Surrogate-model predictions

compound & case & theory & reaction energy gain for As_C(+1) + Ba_C(-2) → As_C–Ba_C(-1) [eV] \\
\hline
diamond & 1NN complex of a single Ba atom replacing C with As occupying one C site & ML-estimated HSE06 & 2.09 \\